Estimates from a network trained on simulations for materials that may not exist (not calculations)

Mg2Np3Mn3Ni4O18 (space group P1) by ML-r2SCAN+U -> electron effective mass 5.8 m0
FrNiCl2F (space group P-1) by ML-r2SCAN+U -> electron effective mass 19.5 m0
HoY3O6 (space group Ia-3) by ML-r2SCAN+rVV10 -> electron effective mass 0.58 m0
SrTeO4 (space group Pnma), carriers: electrons by ML-HSE06 with spin-orbit coupling where it matters, over all directions -> electron effective mass 0.56 m0
B32H22CuN8O4S4 (space group P1) by ML-r2SCAN+rVV10 -> electron effective mass 11.0 m0
LiReO4 (space group I41/acd) by ML-r2SCAN -> electron effective mass 4.0 m0
MgZn2Be2Te5 (space group P2221) by ML-r2SCAN+rVV10 -> electron effective mass 0.45 m0
Y4FeCr3O12 (space group P-1) by ML-r2SCAN+U -> electron effective mass 7.6 m0
YVIr2Sn2 (space group P21) by ML-r2SCAN -> electron effective mass 1.58 m0
MgSrInSbO6 (space group F-43m) by ML-r2SCAN -> electron effective mass 0.28 m0
Ca6Co3RhO12 (space group R-3) by ML-r2SCAN+U -> electron effective mass 11.7 m0
RbAcTiSe4 (space group P4/mmm) by ML-r2SCAN -> electron effective mass 1.04 m0
Be3Pb2O7 (space group P42nm) by ML-r2SCAN -> electron effective mass 0.35 m0
RbLiSnAs2 (space group C2/m) by ML-r2SCAN+rVV10 -> electron effective mass 0.148 m0
CH2ClF (space group P1) by ML-r2SCAN+rVV10 -> electron effective mass 2.10 m0
Cu(O2)F (space group C2221) by ML-r2SCAN -> electron effective mass 1.79 m0
Ag2ZrAs2O6 (space group C2/m) by ML-r2SCAN -> electron effective mass 0.67 m0
La2W3O12 (space group P3c1) by ML-r2SCAN+rVV10 -> electron effective mass 4.1 m0
K3Ti4Cl15 (space group P-1) by ML-r2SCAN+U+rVV10 -> electron effective mass 18.5 m0
SmRhSe3 (space group Fmm2) by ML-r2SCAN -> electron effective mass 0.52 m0
BiAuOSe (space group P21) by ML-r2SCAN -> electron effective mass 0.52 m0
CoCd3(AsO4)4 (space group P1) by ML-r2SCAN+U -> electron effective mass 28 m0
NaSrAlF6 (space group P21/c) by ML-r2SCAN -> electron effective mass 0.56 m0
Ca3Al2In2O9 (space group C2) by ML-r2SCAN -> electron effective mass 0.42 m0